# A fitted model's guesses for materials that may not exist (not first-principles results)

ML-DFT (r2SCAN) predicts that Al₂NiTa₃N (space group Fd3̄m, #227) has a predicted E_g of 0.00 eV.
ML-DFT (r2SCAN) gives Ti₃Ag₂Sb (space group R3̄m, #166) a shear modulus of 44.6 GPa.
ML-r2SCAN with hybrid band edges gives the Nb₀.₆Tb₀.₄O₂.₁/GaN interface (remark: a learned potential made the glass; this method failed a lab check; 4f levels left out) an electron barrier from GaN into Nb₀.₆Tb₀.₄O₂.₁ of 1.06 eV.
ML-hybrid DFT (HSE06) gives Ta₂Sb₂S₇ (space group Imm2, #44) a predicted E_g of 0.04 eV.
ML-DFT (r2SCAN) predicts that the (11̄0) facet of Sc₄Si (space group P1̄, #2) has an adsorption energy E_ads of F at the r2SCAN level of -3.50 eV.
an ML model of a dielectric-dependent hybrid + spin-orbit coupling gives β-Al0.75In0.5Ga0.75O3/β-Al1.5Ga0.5O3 on β-Ga2O3(010) (remark: this method failed a lab check) an electron barrier from β-Al₀.₇₅In₀.₅Ga₀.₇₅O₃ into β-Al₁.₅Ga₀.₅O₃ of 1.52 eV.
ML-r2SCAN+rVV10 with HSE06 band edges gives monolayer GaS on Pb(111) (remark: this method failed a lab check) an n-type SBH of 0.45 eV.
ML-hybrid DFT (HSE06) predicts that the (0001) facet of RhRaF₆ (space group R3̄m, #166) (from the bulk band edges) has an E_vac − E_VBM of 9.02 eV.
ML-DFT (r2SCAN) gives BePt on amorphous HfO2 (remark: a learned potential made the glass; this method failed a lab check) an effective work function of 4.11 eV.
ML-DFT (r2SCAN) predicts that Pt₃Cu₁₇In₈Y₁₈ (space group Cmmm, #65) has a shear modulus of 37.8 GPa.
ML-DFT (r2SCAN) predicts that GaCo₈O₂ (space group C2/m, #12) has a ħω_p of 3.11 eV.
ML-r2SCAN+rVV10 predicts that glassy zinc gallium oxide (Zn₀.₅₈Ga₀.₄₂O₁.₂₁) (remark: a learned potential made the glass) has an energy of formation from the elements of -1.76 eV per atom.
ML-r2SCAN+rVV10 predicts that Al3GaSe2S4 (space group I41md) has an incompressibility of 33.1 GPa.
ML-r2SCAN and r2SCAN+rVV10 predicts that Tl2Ag2ThS4 (space group C2/m) has a high-frequency dielectric constant ε_∞ of 7.50.
ML-DFT (r2SCAN) gives the (100) facet of Al₆Zr₅Sc₅ (space group Amm2, #38) an energy of adsorption of OH (r²SCAN meta-GGA) of -2.72 eV.
ML-HSE06 on a learned potential's paths gives calcium diffusing interstitially in Ta₂Ca₄O₉ (space group P3̄c1, #165) (ion charge: 2, path: the easiest) an activation barrier for hopping of 1.21 eV.
ML-r2SCAN with HSE06's shift predicts that glassy tantalum hafnium magnesium oxide (Ta₀.₃₉Hf₀.₃₅Mg₀.₂₆O₁.₉₃₅) (remark: a learned potential made the glass; this method failed a lab check) has a predicted Tauc band gap of 4.97 eV.
ML-r2SCAN+rVV10 gives Al3P (space group R-3m) a predicted E_g of 0.00 eV.
ML-r2SCAN+D3 predicts that glassy As-Se-Te (29 at.% Se and 12 at.% Te, balance As) (remark: a learned potential made the glass) has a predicted E_g (without band tails) of 1.36 eV.
ML-r2SCAN+rVV10, quasi-harmonic to first order gives Bi₃ZnCa₂K₆Sb (space group Pmmn, #59) an α_V/3 at 300 K (r2SCAN) of 25.3 ppm/K.
ML-DFT (r2SCAN) predicts that the dilute limit of Ru doping in face-centered cubic Pt has an enthalpy of dissolution of the solute from its elemental form of -0.08 eV.
ML-r2SCAN+rVV10 gives the (001) surface of K4FeTe3 (space group P21/m) an E_vac − E_VBM of 2.66 eV.
ML-r2SCAN+rVV10 predicts that In₂Rb₂Sb₂O (space group C2/m, #12) has a formation energy of -0.86 eV per atom.
ML-hybrid DFT (HSE06) gives the (110) facet of In₄Na₁₂K₄GeTe₁₂ (space group I23, #197) (from the bulk band edges) an E_vac − E_VBM of 4.42 eV.